{"formula": "CdIn4As4S", "sg": "R3m", "case": "Fe on In's site", "xc": "ML-r²SCAN+rVV10 with HSE06 band edges", "remark": "further charges may be stable", "transition level above valence band (0/-1) [eV]": 0.40}
{"formula": "a-Te-Sn-S-P (12 at.% Sn, 11 at.% S and 6 at.% P, balance Te)", "xc": "ML-r²SCAN+rVV10", "remark": "a learned potential made the glass", "formation energy [eV/atom]": 0.03}
{"formula": "Al5Re2Ni5Ge3", "sg": "R3m, No. 160", "xc": "ML-r²SCAN+rVV10", "predicted band gap [eV]": 0.00}
{"formula": "MgZrTi3S8", "sg": "R-3m, No. 166", "case": "V(Ti)^0 defect, Ti-rich", "xc": "ML-r²SCAN+rVV10", "formation energy [eV]": 4.35}
{"formula": "amorphous Ca64Al19Zr17 oxide", "xc": "ML-r2SCAN", "remark": "a learned potential made the glass", "static dielectric constant": 14.1}
{"formula": "amorphous tantalum lanthanum silicon oxide (Ta0.49La0.28Si0.23O2.105)", "xc": "an ML model of a learned potential", "density [g/cm³]": 6.06}
{"formula": "AgNbO3/PbZr0.5Ge0.5O3 heterojunction on a (001) KTa0.25Nb0.75O3 substrate", "xc": "an ML model of a dielectric-dependent hybrid with spin–orbit coupling", "remark": "this method failed a lab check", "electron barrier from the first layer into the second [eV]": 0.97}
{"formula": "Ba2Y3Cu14Ag2Ge6", "sg": "I-4m2, No. 119", "xc": "ML-r2SCAN", "remark": "without LO-TO splitting", "highest zone-center phonon [cm⁻¹]": 253}
{"formula": "CaLi2O2", "sg": "I41/amd, No. 141", "case": "V(O)^0 defect, O-rich", "xc": "ML-r²SCAN+rVV10", "formation energy [eV]": 6.90}
{"formula": "Pt3Si(211) surface", "sg": "I4/mcm, No. 140", "xc": "an ML model of the study of adsorption in HSE06 (starting from r²SCAN's structures)", "adsorption energy of F by HSE06 [eV]": -0.39}
{"formula": "MnO2(101) on MgF2(110)", "xc": "ML-r²SCAN+rVV10 with HSE06 band edges", "valence offset (film less substrate) [eV]": 3.20}
{"formula": "antiperovskite La3InC", "xc": "ML-r²SCAN, quasi-harmonic to first order", "mean linear thermal expansion at 300 K by r2SCAN [10⁻⁶/K]": 8.5}
{"formula": "Lu2MnCu3Os", "sg": "P63/m, No. 176", "xc": "ML-r²SCAN+rVV10", "bulk modulus [GPa]": 120}
{"formula": "RbHf2N3", "sg": "I4/mmm", "case": "(103) surface", "xc": "ML-r2SCAN", "ionization energy [eV]": 2.86}
{"formula": "Ba9Sn4O(001) surface", "sg": "I4/m, No. 87", "case": "from the bulk band edges", "xc": "ML-r2SCAN", "ionization energy [eV]": 2.55}
{"formula": "Mn9P28H18N14O6", "sg": "Pm, No. 6", "xc": "ML-r²SCAN+rVV10", "electron effective mass [electron masses]": 2.9}
{"formula": "Pt2GaSn", "sg": "P21/m", "xc": "ML-r2SCAN", "plasma frequency [eV]": 6.24}
{"formula": "BaSn3O7", "sg": "P21/m", "case": "neutral Sn vacancy, Sn-rich", "xc": "ML-r2SCAN", "formation energy [eV]": 9.87}
{"formula": "Sc2O3", "sg": "Pbcn, No. 60", "case": "oxygen vacancy diffusion, ion charge: -2, path: the easiest", "xc": "ML-HSE06 on a learned potential's paths", "migration barrier [eV]": 0.79}
{"formula": "ZrSi3/a-ZrO2, interfacial oxygen 4.5 nm⁻²", "xc": "ML-r2SCAN", "remark": "a learned potential made the glass", "unrelaxed work of separation [J/m²]": 3.30}
{"formula": "I4/mmm PbF4(001) on Pnma SnSe(100)", "xc": "ML-r²SCAN+rVV10 with HSE06 band edges", "valence offset (film less substrate) [eV]": -3.67}
{"formula": "Fe2Co2Cu4AgPt9", "sg": "R-3, No. 148", "xc": "ML-r2SCAN", "plasma frequency [eV]": 4.90}
{"formula": "Zr5Ge3B", "sg": "I4/m, No. 87", "xc": "ML-r2SCAN", "bulk modulus [GPa]": 134}
{"formula": "amorphous As56Zn15Te29", "xc": "ML-r²SCAN+rVV10", "remark": "a learned potential made the glass", "Young's modulus [GPa]": 28.6}